Values estimated by a neural network (not simulated directly)

orthorhombic MnPd5Zn6(103) surface (Immm, #71) | ML-r²SCAN+rVV10 | surface energy: 1.69 J/m²
orthorhombic Li3GaP2 (Cmce, #64) | ML-DFT-r2SCAN | electronic permittivity by r2SCAN: 7.51
Th4Zr3CdO15 (R-3) | ML-r²SCAN+rVV10 | mean lattice thermal conductivity with one isotope of each element at 300 K by the Boltzmann equation in r2SCAN: 3.7 W/(m K)
ZrSi2–ZnO(10-10) interface | ML-DFT-r2SCAN | interface energy: -1.49 J/m²
CuZn(110)–MoSi2(110) interface | ML-r²SCAN+rVV10 (remark: this method failed a lab check) | work of separation: 2.97 J/m²
hexagonal La3Ir2AlSn3 (P-62m, #189) | ML-DFT-r2SCAN | bulk modulus: 93 GPa
In0.25Al0.75As/In0.5Al0.5P on GaAs(110) | ML-HSE06+SOC (remark: this method failed a lab check) | hole barrier from the first layer into the second: 0.48 eV
Re3Bi on amorphous Al2O3 with 7 O/nm² between them | ML-DFT-r2SCAN (remark: a learned potential made the glass) | unrelaxed work of separation: 1.42 J/m²
RbBiCl4 (Cmc21), at 300 K | ML-r²SCAN+rVV10 | isotopically pure lattice thermal conductivity: 0.40 W/(m K)
NaBaBS3 (C2/m) | ML-r²SCAN+rVV10 | predicted band gap: 2.46 eV
InP/AlxGa1−xSb (x = 0.0625) heterostructure, (001) orientation, at the in-plane lattice constant of GaSb | ML-HSE06+SOC (remark: this method failed a lab check) | electron barrier from the first layer into the second: 0.47 eV
monoclinic W8Cu2Sn (C2/m, #12) | ML-DFT-r2SCAN | predicted band gap: 0.00 eV
Y3IrO3 (C2/m) | ML-HSE06 with spin-orbit coupling | predicted band gap: 0.62 eV
BaMnO2Se (Cmcm) | ML-DFT-r2SCAN | formation energy: -2.14 eV per atom
Ti3Sb–AlN(0001) interface | ML-r²SCAN with HSE06 band edges (remark: this method failed a lab check) | electron barrier: 2.39 eV
orthorhombic BiSbCl6 (Pmn21, #31), temperature: 300 | ML-r²SCAN+rVV10 | mean lattice thermal conductivity with one isotope of each element at 300 K by the Boltzmann equation in r2SCAN: 0.47 W/(m K)
Ti7NiPd8Rh16 (P4/mmm) | ML-DFT-r2SCAN | plasma frequency: 3.83 eV
Cd4Te3S (Pmm2), Li on Cd's site | ML-DD-RSH-CAM (remark: further charges may be stable) | transition level above valence band (0/-1): 0.04 eV
orthorhombic Mg4SnAs4 (Cmcm, #63) | ML-DFT-r2SCAN | bulk modulus: 53 GPa
alpha-Zr2N2S | ML-r²SCANh | predicted band gap: 1.50 eV
Os3Be on amorphous Al2O3 | ML-DFT-r2SCAN (remark: a learned potential made the glass) | unrelaxed work of separation: 2.26 J/m²
cubic Mg2Si (Fm-3m, #225), Cu interstitial defect (Cu_{i}) | an ML model of the study of a defect (r²SCAN, against HSE06's band edges) (remark: further charges may be stable) | defect's formation energy in mid-gap, under the growth that favours it: 0.98 eV
AgAlSb2 (R3m) | ML-r²SCAN+rVV10 | predicted band gap: 0.00 eV
monoclinic Ta3NiAgIr2Pd2Rh3(001) surface (P2/m, #10) | ML-DFT-r2SCAN | work function: 4.36 eV
monoclinic Rh2PtGe(21-1) surface (P21/c, #14) | ML-r²SCAN+rVV10 | work function: 5.11 eV
W(100)–monolayer Bi2Se3 interface | ML-r²SCAN+rVV10 with HSE06 band edges (remark: this method failed a lab check) | electron barrier: -0.48 eV
orthorhombic Sr2MnO3 (Pnma, #62) | ML-DFT-r2SCAN | hole mass: 13.1 m_e
orthorhombic Na5Bi2Sb3O10 (Pmma, #51) | ML-r²SCAN and r²SCAN+rVV10 | static dielectric constant: 11.8
Pd4Sb (P-1), neutral Sb vacancy, Sb-rich | ML-DFT-r2SCAN | formation energy: 2.94 eV
Ta2Se–monolayer GaSe interface | ML-r²SCAN+rVV10 with HSE06 band edges (remark: this method failed a lab check) | electron barrier: 0.50 eV
monoclinic K2CdBiH (P21/m, #11), neutral Cd vacancy defect (Vac_{Cd}), Cd-rich chemical potentials | ML-r²SCAN+rVV10 | formation energy: 1.12 eV
KTaO3(110) (Pm-3m)/Si(110) (Fd-3m) stack, lattice match 3 | ML-r²SCAN+rVV10 with HSE06 band edges | valence offset (film less substrate): -3.39 eV